These calculated values have been blurred a little, so none is exact

1. alpha-Al2O3 (R-3c), C on O's site next to Hf on Al's site: approximate HSE trap level E_t − E_v (3+/2+) 1.79 eV